Surrogate-model predictions for known or invented materials (not first-principles results)

junction between LaScO3 and CaTi0.5Zr0.5O3, coherently strained to (001)-oriented NdGaO3 | an ML model of a dielectric-dependent hybrid + spin-orbit coupling (remark: this method failed a lab check) | electron barrier from the first layer into the second -1.72 eV
junction between LaLuO3 and Na0.5K0.5SbO3, coherently strained to (001)-oriented Sr0.5Pb0.5Zr0.5Sn0.5O3 | an ML model of a dielectric-dependent hybrid + spin-orbit coupling (remark: this method failed a lab check) | electron barrier from the first layer into the second -4.04 eV
K0.5Na0.5Ta0.5Nb0.5O3/K0.5Na0.5Ta0.75Nb0.25O3 on SrTiO3(001) | an ML model of a dielectric-dependent hybrid + spin-orbit coupling (remark: this method failed a lab check) | electron barrier from the first layer into the second 0.13 eV
SrSnO3/LaAl0.5Ga0.5O3 on SrTiO3(001) | an ML model of a dielectric-dependent hybrid + spin-orbit coupling (remark: this method failed a lab check) | electron barrier from the first layer into the second 1.65 eV
BaTiO3/Sr0.5Pb0.5Sn0.75Ti0.25O3 on Ba0.5Pb0.5ZrO3(001) | an ML model of a dielectric-dependent hybrid + spin-orbit coupling (remark: this method failed a lab check) | electron barrier from the first layer into the second 1.04 eV
junction between β-Ga1.75In0.25O3 and β-Al0.25In0.5Ga1.25O3, coherently strained to (010)-oriented β-AlIn0.5Ga0.5O3 | an ML model of a dielectric-dependent hybrid + spin-orbit coupling (remark: this method failed a lab check) | electron barrier from the first layer into the second -0.04 eV
junction between CaSnO3 and SrHf0.25Zr0.75O3, coherently strained to (001)-oriented SrHfO3 | an ML model of a dielectric-dependent hybrid + spin-orbit coupling (remark: this method failed a lab check) | electron barrier from the first layer into the second 1.82 eV
KNbO3/CaZrO3 on SrTiO3(001) | an ML model of a dielectric-dependent hybrid + spin-orbit coupling (remark: this method failed a lab check) | electron barrier from the first layer into the second 2.98 eV
junction between PbSnO3 and PbZrO3, coherently strained to (001)-oriented GdScO3 | an ML model of a dielectric-dependent hybrid + spin-orbit coupling (remark: this method failed a lab check) | electron barrier from the first layer into the second 0.49 eV
junction between Ba0.5Pb0.5Ti0.5Ge0.5O3 and Ba0.5Pb0.5Hf0.25Ge0.75O3, coherently strained to (001)-oriented K0.5Na0.5Ta0.25Nb0.75O3 | an ML model of a dielectric-dependent hybrid + spin-orbit coupling (remark: this method failed a lab check) | electron barrier from the first layer into the second -0.53 eV
junction between KNb0.75Ta0.25O3 and KNb0.5Ta0.5O3, coherently strained to (001)-oriented SrZr0.75Sn0.25O3 | an ML model of a dielectric-dependent hybrid + spin-orbit coupling (remark: this method failed a lab check) | electron barrier from the first layer into the second 0.18 eV
junction between β-Ga1.75In0.25O3 and β-Ga1.25Al0.75O3, coherently strained to (001)-oriented β-Al0.25Ga1.75O3 | an ML model of a dielectric-dependent hybrid + spin-orbit coupling (remark: this method failed a lab check) | electron barrier from the first layer into the second 0.83 eV
PbHfO3/LaSc0.5Y0.5O3 on Ba0.5Pb0.5Sn0.5Ti0.5O3(001) | an ML model of a dielectric-dependent hybrid + spin-orbit coupling (remark: this method failed a lab check) | electron barrier from the first layer into the second 2.49 eV
BaTiO3/Ba0.5Pb0.5TiO3 on GdScO3(001) | an ML model of a dielectric-dependent hybrid + spin-orbit coupling (remark: this method failed a lab check) | electron barrier from the first layer into the second -0.06 eV
junction between KNb0.25Ta0.75O3 and PbHfO3, coherently strained to (001)-oriented SrTiO3 | an ML model of a dielectric-dependent hybrid + spin-orbit coupling (remark: this method failed a lab check) | electron barrier from the first layer into the second 0.52 eV
junction between LaInO3 and Na0.5K0.5SbO3, coherently strained to (001)-oriented PbSnO3 | an ML model of a dielectric-dependent hybrid + spin-orbit coupling (remark: this method failed a lab check) | electron barrier from the first layer into the second -3.48 eV